ML-DFT (r2SCAN) predicts that tetragonal Y₇GaAs₇Ir₃Rh₂₁ [No. 107] has an unscreened Drude plasma frequency ħω_p of 2.83 eV.
ML-DFT (r2SCAN) predicts that orthorhombic Mg₂Ir₂Pb [No. 65] has an unscreened Drude plasma frequency ħω_p of 5.17 eV.
ML-DFT (r2SCAN) predicts that rhombohedral Mn₂Co₄GaSn [No. 166] has an unscreened Drude plasma frequency ħω_p of 3.69 eV.
ML-r²SCAN+rVV10 gives orthorhombic SrSiP [No. 35] an unscreened Drude plasma frequency ħω_p of 3.19 eV.
ML-DFT (r2SCAN) predicts that MgAl4 [R-3m] has an unscreened Drude plasma frequency ħω_p of 9.92 eV.
ML-DFT (r2SCAN) gives hexagonal CaIr [No. 194] an unscreened Drude plasma frequency ħω_p of 5.31 eV.
ML-r²SCAN+rVV10 gives rhombohedral La₈Sn₃IrTe₄ [No. 166] an unscreened Drude plasma frequency ħω_p of 1.67 eV.
ML-DFT (r2SCAN) gives trigonal ZnFePd₉Pt₁₀ [No. 156] an unscreened Drude plasma frequency ħω_p of 5.38 eV.